Estimates for ideal, clean interfaces

P-31c Ti6O(0001) on P-3c1 Mg4Nb2O9(0001)
functional: ML-r2SCAN+rVV10
remark: this method failed a lab check: work of separation
separation work: 2.9 J/m^2

AcH₂(110) [Fm-3m]/MgGeP₂(100) [I-42d] stack
functional: ML-r2SCAN+rVV10
remark: this method failed a lab check: work of separation
separation work: 1.8 J/m^2